Surrogate-model predictions

wurtzite ZnO (space group P63mc), substitutional N on the O sublattice next to Sn substituting for Zn
functional: ML-HSE06
binding energy for all-neutral constituents: 2.73 eV

ZrSiO4 (space group I41/amd), interstitial Ti atom [+1], zircon-type
functional: ML-predicted HSE06
activation energy for migration: 0.8 eV

2H-WSe2, Sb in place of one W atom beside Li replacing a W atom
functional: estimated HSE06
remark: shallow levels aren't counted
energy of the -1/-2 transition below the conduction band bottom: 0.74 eV

bixbyite In2O3 (space group Ia-3), substitutional Fe on the In sublattice beside an Al_In substitution
functional: surrogate HSE06
remark: shallow levels aren't counted
+2/+1 thermodynamic level below the CBM: 2.33 eV

wurtzite GaN, S_N-Sb_Ga complex
functional: ML-HSE06
remark: shallow levels aren't counted
+2/+1 level relative to the VBM: 2.87 eV

α-quartz SiO2, V_O-Li_i complex
functional: ML-estimated HSE06
binding energy associated with v_O(0) + Li_i(+1) → v_O–Li_i(+1): -0.11 eV

CaF2 (space group Fm-3m), carbon in place of one fluorine atom next to an extra, interstitial fluorine atom
functional: ML-predicted HSE06
complex binding energy for total charge 0: 2.51 eV

wurtzite AlN (space group P63mc), 1NN complex of As on the Al sublattice with Sn at a site normally held by Al
functional: estimated HSE06
remark: shallow levels aren't counted
transition level for +1/-1 relative to the VBM: 4.21 eV

θ-Al2O3, single Ge atom replacing Al as a nearest neighbour of Ni at an interstitial site
functional: surrogate HSE06
complex binding energy, Ge_Al(+1) + Ni_i(+2) → Ge_Al–Ni_i(+3): -1.28 eV

h-BN, F_N-Zn_B pair
functional: ML-predicted HSE06
fixed-charge binding energy for F_N(0) + Zn_B(-1) → F_N–Zn_B(-1): 2.11 eV

zinc-blende InP, Be at a site normally held by In as a nearest neighbour of a single Ni interstitial
functional: ML-HSE06
complex binding energy, Be_In(-1) + Ni_i(0) → Be_In–Ni_i(-1): 0.29 eV

HfZrO4 (space group Pc), 1NN complex of the As_Hf substitutional defect with P at a site normally held by Zr, an ordered alloy
functional: ML-estimated HSE06
pair binding energy (As_Hf(+1) + P_Zr(+1) → As_Hf–P_Zr(+2)): 0.63 eV

zinc-blende CdTe (space group F-43m), complex of substitutional Al on the Cd sublattice and As replacing a Cd atom
functional: ML-HSE06
remark: shallow levels aren't counted
transition level above valence band (+2/0): 0.88 eV

β-Ga2O3, Te occupying one O site and the N_i defect on neighbouring sites
functional: ML-HSE06
charge-conserving binding energy for Te_O(+3) + N_i(+2) → Te_O–N_i(+5): -0.69 eV

polar orthorhombic HfO2 (space group Pca21), complex of Be at a Hf site and Sc on the Hf site
functional: ML-predicted HSE06
binding energy (positive if they attract) (Be_Hf(+1) + Sc_Hf(0) → Be_Hf–Sc_Hf(+1)): 1.09 eV

HfSiO4 (space group I41/amd), complex of aluminum at a hafnium site and substitutional gallium on the hafnium sublattice
functional: ML-estimated HSE06
binding energy (positive if they attract) (Fermi level at the valence band's top): 0.52 eV